ML estimates for known or invented materials (not simulated directly)

Task: estimate the ML model of the study of adsorption in HSE06+D4 (starting from r2SCAN's structures) result for a La6Au2CN(010) slab (space group P2_1/c).
Answer: fluorine adsorption energy E_ads at the HSE06-D4 level -3.2 eV